Output of a DFT surrogate for known or invented materials:

At the ML-r2SCAN+rVV10 level, Pd(001) deposited on BAs(110) (remark: this method failed a lab check) shows a work of adhesion W_ad (at most 2γ_metal) of 2.83 J/m2.

At the ML-r2SCAN+rVV10 level, Co(0001) deposited on NbN(110) (remark: this method failed a lab check) shows a work of adhesion W_ad (at most 2γ_metal) of 3.52 J/m2.

According to ML-r2SCAN+rVV10, Li(110) on N-ended Ta2N(11−21) (ε-Fe2N structure) (remark: this method failed a lab check) has a work of adhesion W_ad (at most 2γ_metal) of 1.08 J/m2.

At the ML-r2SCAN+rVV10 level, Tl(0001) deposited on ZnGa2O4(001) (remark: this method failed a lab check) shows a work of adhesion W_ad (at most 2γ_metal) of 0.77 J/m2.

At the ML-r2SCAN+rVV10 level, Pd(111) deposited on Ti2N(110) (remark: this method failed a lab check) shows a work of adhesion W_ad (at most 2γ_metal) of 3.76 J/m2.

At the ML-r2SCAN+rVV10 level, TiAl(101) deposited on quartz-structured GeO2(0001) (remark: this method failed a lab check) shows a work of adhesion W_ad (at most 2γ_metal) of 1.06 J/m2.

According to ML-r2SCAN+rVV10, Nb(110) on TaB(111) (CrB structure) (remark: this method failed a lab check) has a work of adhesion W_ad (at most 2γ_metal) of 4.78 J/m2.

At the ML-r2SCAN+rVV10 level, Pt3Sn(111) deposited on SnO(001) (remark: this method failed a lab check) shows a work of adhesion W_ad (at most 2γ_metal) of 1.31 J/m2.

According to ML-r2SCAN+rVV10, Sb(0001) deposited on ZnAl2O4(001) (remark: this method failed a lab check) has a work of adhesion W_ad (at most 2γ_metal) of 0.333 J/m2.

At the ML-r2SCAN+rVV10 level, Sr(111) deposited on Sc-terminated ScB2(0001) (remark: this method failed a lab check) shows a work of adhesion W_ad (at most 2γ_metal) of 0.83 J/m2.

According to ML-r2SCAN+rVV10, Pt(111) deposited on YF3(111) (remark: this method failed a lab check) has a work of adhesion W_ad (at most 2γ_metal) of 0.59 J/m2.

According to ML-r2SCAN+rVV10, Ba(110) deposited on MoC(10−10) (remark: this method failed a lab check) has a work of adhesion W_ad (at most 2γ_metal) of 0.79 J/m2.

According to ML-r2SCAN+rVV10, Cu(001) on BaWO4(101) (scheelite structure) (remark: this method failed a lab check) has a work of adhesion W_ad (at most 2γ_metal) of 0.55 J/m2.

According to ML-r2SCAN+rVV10, Rh(001) deposited on SrVO3(110) (remark: this method failed a lab check) has a work of adhesion W_ad (at most 2γ_metal) of 1.81 J/m2.

At the ML-r2SCAN+rVV10 level, Mo(110) deposited on Li2CO3(001) (remark: this method failed a lab check) shows a work of adhesion W_ad (at most 2γ_metal) of 0.53 J/m2.

According to ML-r2SCAN+rVV10, Ir(111) deposited on HfSi2(111) (remark: this method failed a lab check) has a work of adhesion W_ad (at most 2γ_metal) of 4.17 J/m2.

According to ML-r2SCAN+rVV10, AgMg(110) on WO2(111) (tugarinovite structure) (remark: this method failed a lab check) has a work of adhesion W_ad (at most 2γ_metal) of 1.61 J/m2.

At the ML-r2SCAN+rVV10 level, Sc(0001) deposited on Hf-terminated SrHfO3(010) (remark: this method failed a lab check) shows a work of adhesion W_ad (at most 2γ_metal) of 2.18 J/m2.

According to ML-r2SCAN+rVV10, AgMg(110) deposited on B-terminated W2B(001) (remark: this method failed a lab check) has a work of adhesion W_ad (at most 2γ_metal) of 2.22 J/m2.

At the ML-r2SCAN+rVV10 level, Pt(001) deposited on SrMoO4(112) (remark: this method failed a lab check) shows a work of adhesion W_ad (at most 2γ_metal) of 0.86 J/m2.

At the ML-r2SCAN+rVV10 level, Ca(111) on CaO(110) (rock salt structure) (remark: this method failed a lab check) shows a work of adhesion W_ad (at most 2γ_metal) of 1.15 J/m2.

At the ML-r2SCAN+rVV10 level, AgMg(110) on SiO2(111) (α-cristobalite structure) (remark: this method failed a lab check) shows a work of adhesion W_ad (at most 2γ_metal) of 0.79 J/m2.

According to ML-r2SCAN+rVV10, Sb(0001) deposited on AlF3(11−20) (remark: this method failed a lab check) has a work of adhesion W_ad (at most 2γ_metal) of 0.189 J/m2.

According to ML-r2SCAN+rVV10, Sb(0001) deposited on polar orthorhombic hafnia-structured ZrO2(210) (remark: this method failed a lab check) has a work of adhesion W_ad (at most 2γ_metal) of 0.450 J/m2.